Machine-learning estimates, not calculations

formula & theory & remark & result \\
\hline
I4/mcm Ta2Si(112) grown on Im-3m Nb(100) & surrogate r2SCAN+rVV10 & - & work per unit area to separate the interface into two free surfaces 4.3 J m-2 \\
Pm-3m VIr3(110) grown on F-43m GaN(110) & surrogate r2SCAN+rVV10 & this method failed a lab check: work of separation & work per unit area to separate the interface into two free surfaces 2.9 J m-2 \\
Fd-3m Bi2Ru2O7(110) grown on Pm-3m BaNbO3(110) & surrogate r2SCAN+rVV10 & - & work per unit area to separate the interface into two free surfaces 2.4 J m-2 \\
Fm-3m Cu(111) grown on I4/mmm Tb2O2Te(103) & surrogate r2SCAN+rVV10 & this method failed a lab check: work of separation & work per unit area to separate the interface into two free surfaces 1.4 J m-2 \\
CuAu(101)/zinc blende-type BN(110) & surrogate r2SCAN+rVV10 & this method failed its lab check & reversible work per unit area to separate the interface into two free surfaces 1 J m-2 \\
Pm-3m NbIr3(110) grown on I4/mcm Hf2Ge(112) & surrogate r2SCAN+rVV10 & - & work per unit area to separate the interface into two free surfaces 5 J m-2 \\
Pm-3m ThRh3(111) grown on R-3m YOF(0001) & surrogate r2SCAN+rVV10 & this method failed a lab check: work of separation & work per unit area to separate the interface into two free surfaces 0.7 J m-2 \\
P63/mmc Zr(10-10) on P63/mmc Nb2AlC(0001) & surrogate r2SCAN+rVV10 & - & work per unit area to separate the interface into two free surfaces 4.2 J m-2 \\
Rh(001)/Pd2Si(10−11) & surrogate r2SCAN+rVV10 & this method has passed no lab check, and failed one on pairs that react & reversible work per unit area to separate the interface into two free surfaces 3.8 J m-2 \\
Cu(001)/Mo-terminated SrMoO3(001) & surrogate r2SCAN+rVV10 & this method has passed no lab check, and failed one on pairs that react & reversible work per unit area to separate the interface into two free surfaces 1.7 J m-2 \\
Cmce Ba2PdF6(100) on Fm-3m MgO(100) & surrogate r2SCAN+rVV10 & - & work per unit area to separate the interface into two free surfaces 0.8 J m-2 \\
P-3m1 Ta2C(01-11) grown on P6_3/mmc BaNiO3(10-10) & surrogate r2SCAN+rVV10 & this method failed a lab check: work of separation & work per unit area to separate the interface into two free surfaces 3 J m-2 \\
Hf(0001)/La-terminated La2SiO5(010) & surrogate r2SCAN+rVV10 & this method failed a lab check: a work of adhesion's change between two substrates & reversible work per unit area to separate the interface into two free surfaces 1.9 J m-2 \\
R-3c Ni3C(01-12) on Pnma Ni2Si(101) & surrogate r2SCAN+rVV10 & - & work per unit area to separate the interface into two free surfaces 4 J m-2 \\
Ta(110)/Ca-terminated CaZrO3(010) & surrogate r2SCAN+rVV10 & this method failed a lab check: a work of adhesion's change between two substrates & reversible work per unit area to separate the interface into two free surfaces 1.7 J m-2 \\
Pnma PtGe(011) grown on R-3m SrZrN2(10-14) & surrogate r2SCAN+rVV10 & this method failed a lab check: work of separation & work per unit area to separate the interface into two free surfaces 1.4 J m-2 \\
Fd-3m SrPd2(100) on P-4m2 Ga2AsP(001) [zincblende (100)] & surrogate r2SCAN+rVV10 & this method failed a lab check: work of separation & work per unit area to separate the interface into two free surfaces 2.6 J m-2 \\
Fm-3m Ag(111) on Cmce Ga(111) & surrogate r2SCAN+rVV10 & - & work per unit area to separate the interface into two free surfaces 1.8 J m-2 \\
Fm-3m HfB12(110) grown on Fm-3m PtIn2(110) & surrogate r2SCAN+rVV10 & - & work per unit area to separate the interface into two free surfaces 2.5 J m-2 \\
R-3m KErTe2(10-14) grown on I-42d CuAlSe2(110) & surrogate r2SCAN+rVV10 & - & work per unit area to separate the interface into two free surfaces 0.5 J m-2 \\
P6_3/mmc Co(10-10) grown on Fm-3m KF(100) & surrogate r2SCAN+rVV10 & this method failed a lab check: work of separation & work per unit area to separate the interface into two free surfaces 0.4 J m-2 \\
Pt(001)/CdF2(111) & surrogate r2SCAN+rVV10 & this method failed a lab check: a work of adhesion's change between two substrates & reversible work per unit area to separate the interface into two free surfaces 0.7 J m-2 \\
P-3m1 CaI2(0001) grown on Fd-3m C(111) & surrogate r2SCAN+rVV10 & - & work per unit area to separate the interface into two free surfaces 0.5 J m-2 \\
P4/mmm Sr2Nb5O9(001) grown on P4_2/mnm MgSb2O6(100) & surrogate r2SCAN+rVV10 & this method failed a lab check: work of separation & work per unit area to separate the interface into two free surfaces 2 J m-2 \\